Neural-network predictions for known or invented materials:

1. Cd5 Cu1 Ti2 (space group Pbam): ML-DFT (r2SCAN) real part of the dielectric constant at a wavelength of 633 nm 0.7
2. Cs1 O6 Pu2 (space group Fd-3m): ML-DFT (r2SCAN) cohesive energy with SOC 5.35 eV per atom